These calculated values have been blurred a little, so none is exact

| Formula | Symmetry | System | Theory | Remark | Result |
|---|---|---|---|---|---|
| diamond cubic Si | - | As substituting for Si immediately neighbouring C at a site normally held by Si | approximate HSE06 | - | binding energy, neutral complex from neutral partners 0.28 eV |
| HfSiO4 | - | Na atom at an interstitial site in charge state +1, zircon-type | approximate r2SCAN | - | migration enthalpy (along [0 0 1]) 0.54 eV |
| α-quartz SiO2 | P3221 | nearest-neighbor pair of interstitial F and a S_O substitution | approximate HSE06 | F_i can rearrange into a lower defect | binding energy of the complex formed via S_O(0) + F_i(-1) → S_O–F_i(-1) -0.07 eV |
| 4H-SiC | - | V_C-V_Si complex | approximate HSE06 | - | -1/-2 charge-state transition energy above the VBM 1.99 eV |
| monoclinic ZrO2 | P21/c | Ca on Zr's site next to N on O's site | approximate HSE06 | - | pair binding energy at total charge -3 -0.63 eV |
| polar orthorhombic HfO2 | - | Ta_Hf-Zr_Hf complex | approximate HSE06 | - | ε(+1/0) − E_V 4.45 eV |
| wurtzite AlN | P63mc | B_Al-S_N complex | approximate HSE06 | - | transition level above valence band (+1/-1) 5.23 eV |
| α-Al2O3 | - | Ca on Al's site next to N on O's site | approximate HSE06 | Ca_Al–N_O(+5) may not be converged | binding energy (positive if they attract) (Ca_Al(+2) + N_O(+3) → Ca_Al–N_O(+5)) 2.61 eV |
| Hf0.5Zr0.5O2 in hafnia's polar orthorhombic form, with Hf and Zr in alternate (001) planes | - | Pt in interstitial configuration [0] | approximate r2SCAN | - | migration barrier (along [1 0 0]) 1.15 eV |
| InGaZnO4 | P2/m | N on O's site next to a vacancy of In, an ordered alloy | approximate HSE06 | - | thermodynamic charge transition level (+1/0) from the valence band 2.62 eV |
| Si3N4 | - | Mn on interstitial sites carrying total charge 0, β-phase, unpaired electrons: 3 | approximate r2SCAN | - | migration energy (along [0 0 1]) 0.13 eV |
| ZnS | - | Br in interstitial configuration, q = +1, zinc-blende | approximate r2SCAN | - | energy barrier for diffusion (excluding formation) (in all three dimensions) 0.99 eV |
| wurtzite GaN | - | Li atom occupying a Ga site paired with substitutional Mn on the Ga sublattice | approximate HSE06 | - | binding energy (positive if they attract) (Li_Ga(-2) + Mn_Ga(-1) → Li_Ga–Mn_Ga(-3)) -1.17 eV |
| argutite (GeO2) | - | F_O-Sb_Ge complex | approximate HSE06 | - | binding energy (positive if they attract) (Fermi level at the conduction band's bottom) 0.04 eV |
| In2O3 | Ia-3 | interstitial Ge atom carrying total charge +2, bixbyite | approximate r2SCAN | - | migration barrier (in all three dimensions) 0.92 eV |
| zinc-blende GaAs | F-43m | silicon replacing an arsenic atom next to silicon replacing an arsenic atom | approximate HSE06 | - | Fermi-level-dependent binding energy at mid-gap -0.47 eV |
| Ni | Fm-3m | Mg_Ni with a neighbouring V_Ni, fcc | approximate r2SCAN | - | activation energy for migration (in all three dimensions) 1.1 eV |
| alpha-BeO | - | vacancy of Be next to a vacancy of O | approximate HSE06 | - | transition level above valence band (0/-1) 5.55 eV |
| tungstenite (WS2) | P63/mmc | W monovacancy and an empty W lattice site side by side | approximate HSE06 | - | charge-neutral pair binding energy 2.51 eV |
| diamond-cubic Ge | Fd-3m | N at a site normally held by Ge directly beside Ga at a site normally held by Ge | approximate HSE06 | - | binding energy when E_F lies at the valence band's top 0.91 eV |
| cubic Y2O3 | Ia-3 | Ge on Y's site next to Hf on Y's site | approximate HSE06 | some electrons of Ge_Y(-3) may be the host's own | binding energy (positive if they attract) (Fermi level at the conduction band's bottom) 0.24 eV |
| bulk hexagonal BN | - | complex of substitutional beryllium on the boron sublattice and an oxygen atom occupying a nitrogen site | approximate HSE06 | - | binding energy at E_F = mid-gap 2.47 eV |
| β-Ga2O3 | - | nearest-neighbor pair of Mg in place of one Ga atom and C substituting for O | approximate HSE06 | - | energy of the 0/-1 transition below the conduction band bottom 0.74 eV |
| bixbyite Sc2O3 | - | Si atom occupying a Sc site paired with Si on the Sc site | approximate HSE06 | - | 0/-2 ionization level above the VBM 5.34 eV |
| rock-salt MgO | - | Li_Mg-V_Mg pair | approximate HSE06 | - | binding energy (positive if they attract) (Li_Mg(-1) + v_Mg(0) → Li_Mg–v_Mg(-1)) 0.06 eV |
| hexagonal La2O3 | P-3m1 | nearest-neighbour pair of Si substituting for La and a single Si atom replacing La | approximate HSE06 | - | fixed-charge binding energy for Si_La(+1) + Si_La(+1) + h⁺ → Si_La–Si_La(+3) 0.39 eV |
| zinc-blende InP | F-43m | Cd on In's site next to a vacancy of In | approximate HSE06 | Cd_In–v_In(0) can rearrange into a lower defect; the host may rearrange around Cd_In–v_In(0); Cd_In–v_In can rearrange into a lower defect | 0/-3 ionization level above the VBM 1.16 eV |
| bulk 2H-MoS2 | - | F on S's site next to Ta on Mo's site | approximate HSE06 | - | energy gain upon F_S(+1) + Ta_Mo(-1) → F_S–Ta_Mo(0) 0.45 eV |
| C | Fd-3m | complex of B at a C site and substitutional O on the C sublattice | approximate HSE06 | - | fixed-charge binding energy (q = -1) 1.29 eV |
| WSe2 | P63/mmc | Mo interstitial in charge state +1, bulk 2H, unpaired electrons: 5 | approximate r2SCAN | - | migration barrier (within the (0 0 1) plane) 0.63 eV |